The following values are all machine-learning estimates of the named functional's results, rather than calculations or measurements. Some random noise has been added.

Checked the surrogate r2SCAN segregation energy per dopant atom for an extra Zn atom between lattice sites where YSn3 meets Ge(001) (remark: an idealized interface) and got -2.6 eV.
Estimated interstitial detachment energy (cost of moving the added interstitial far from the cluster, all species neutral) for the SbV complex in germanium after capturing an extra O atom between lattice sites (surrogate HSE06): 1.79 eV.
The surrogate HSE06 result for the binding energy (separated minus paired, all defects neutral) of rhombohedral LaAlO3 with substitutional Cl on the O site sitting right next to Au on the Al sublattice is 5.26 eV.
In the case of the nearest-neighbour pair of vanadium at an interstitial site and Mo occupying one Ti site in tetragonal SrTiO3, the neutral-pair binding energy (positive when the pair is more stable than its separate neutral parts) from surrogate HSE06 is 2.70 eV.
In surrogate r2SCAN, the energy of segregation (dopant at the optimal interface site minus dopant in the semiconductor) associated with Al at a site normally held by Si at the interface of Hf2Si (CuAl2 type) on SiGe(001) (remark: an idealized interface) is -1.0 eV.
Surrogate HSE06 predicts the pair binding energy (neutral charge states, negative if unbound) for WSe2 (P63/mmc) containing the W monovacancy and the As_W substitutional defect as nearest neighbours to be 0.33 eV.
When the Co(0001)/lithiophosphate-type Li3PO4(110) interface with O impurities at 6.5e14 cm⁻² (remark: not checked against measurements) is treated with surrogate r2SCAN, the interfacial work of separation is 0.48 J/m2.
The surrogate HSE06 value of the defect-pair binding energy (all species neutral, positive for attraction) for the N_O substitutional defect paired with Bi occupying one O site at nearest-neighbour distance in α-quartz SiO2 is about 1.95 eV.
In the case of the N_O substitutional defect and interstitial Au on neighbouring sites in CeO2, the pair binding energy (neutral charge states, negative if unbound) from surrogate HSE06 is 1.0 eV.
For Si on the Mo sublattice adjacent to the Ni adatom in monolayer MoS2, the surrogate HSE06 binding energy (cost of moving the two defects far apart, all species neutral) is about 2.8 eV.
We report the surrogate r2SCAN+rVV10 relaxed work of separation (cost per unit area of detaching the film, with the impurity on the more favourable face) for a film of AgMg(110) on rutile-type IrO2(100) with B at 0.17 monolayer coverage at the interface (remark: this method has passed no lab check, and failed one on pairs that react) as 4.01 J/m2.
The predicted separation energy per unit area (after relaxation, impurity kept on the side that minimizes the energy) for Ag(111) on baddeleyite-type ZrO2(-111) with B at a coverage of 0.28 ML where the two meet (remark: this method failed a lab check: a work of adhesion's change between two substrates), using surrogate r2SCAN+rVV10, is about 0.92 J/m².
In the case of Y at a site normally held by Zn and a single B atom replacing Zn side by side in wurtzite ZnO (remark: all defects neutral), the pairwise binding energy from surrogate HSE06 is 1.30 eV.
If you need the film-substrate work of separation (including relaxation, with the impurity remaining on the surface where it is more stable) for an interface holding 12.6 atoms/nm² of N between Zr(0001) and Ti-ended TiB2(0001) (aluminium diboride structure) (remark: not checked against measurements), surrogate r2SCAN gives 4.0 J/m2.
We consider one Te atom in place of a host Si atom in the interfacial region of amorphous Nb2O5/Si(001) (remark: an idealized interface; a learned potential made the glass), for which the surrogate r2SCAN interfacial dopant segregation energy is -1.1 eV.
